Throughout this document, values are a machine-learned model's estimates of what the named functional would produce, not calculations or measurements. Some random noise has been added.

What does ML-predicted DFT (r2SCAN) give for the segregation energy of a substitutional N atom where a-SrO meets SiGe (100) (remark: an idealized interface; a learned potential made the glass)? -1.6 eV.
Density functional theory with ML-predicted DFT (r2SCAN) puts the interface segregation energy (referenced to the dopant inside the semiconductor, negative if the best interface site attracts it) for Al on a host lattice site at the SiGe (100) face beneath a layer of NbSi₂ (CrSi2 type) (remark: an idealized interface) at -1.3 eV.
For a single Nb interstitial where a-La₂O₃ meets Ge (100) (remark: an idealized interface; a learned potential made the glass), the interfacial segregation energy (energy at the preferred interface site, taking the semiconductor interior as zero) at the ML-predicted DFT (r2SCAN) level of theory is about -5.52 eV.
With the ML-predicted DFT (r2SCAN) functional, the best-site segregation energy (interface minus semiconductor interior) for interstitial Cu at the interface between ZrN and Ge (100) (remark: an idealized interface) works out to -1.6 eV.
For reference, the ML-predicted DFT (r2SCAN) minimum segregation energy (interface minus semiconductor interior, at the most favourable site) for the Ag_i defect sitting between the Rh₂Si (Co2Si type) film and the Si (111) surface (remark: an idealized interface) is about -2.6 eV.
As for an extra Zn atom between lattice sites at the junction of Gd₃Si₅ and SiGe (110) (remark: an idealized interface), the bulk-to-interface transfer energy (dopant energy at the best interface site minus that in the semiconductor) with ML-predicted DFT (r2SCAN) comes out at -2.6 eV.
Using ML-predicted DFT (r2SCAN), we find that the segregation energy per atom (most stable interface position minus a position inside the semiconductor) for the Pt interstitial where a-SiO₂ meets Ge (100) (remark: an idealized interface; a learned potential made the glass) is -0.7 eV.
In ML-predicted DFT (r2SCAN), the segregation energy associated with Lu₅Si₃ (relaxed from COD 7222809) on Ge (100) with Zn occupying one Ge site at the interface (remark: an idealized interface) is -1.5 eV.
Property: segregation energy (final minus initial energy as the dopant leaves the semiconductor interior for the best interface site); system: the N interstitial at the interface of Si (100) with an overlayer of Os (remark: an idealized interface); ML-predicted DFT (r2SCAN) value: -2.28 eV.
What does ML-predicted DFT (r2SCAN) give for the segregation energy (minimum dopant energy over interface sites minus its energy within the semiconductor) of an extra Nb atom between lattice sites placed at the Gd-on-Si (100) interface (remark: an idealized interface)? -1.8 eV.
For a substitutional As atom at the interface of Ge (111) with an overlayer of Rh₂Ge (remark: an idealized interface), ML-predicted DFT (r2SCAN) gives the interfacial segregation energy as about -1.7 eV.
ML-predicted DFT (r2SCAN) puts the energy of segregation (dopant at the optimal interface site minus dopant in the semiconductor) for the Fe₃Si (D03)/Si (111) interface with substitutional As (remark: an idealized interface) at -0.85 eV.
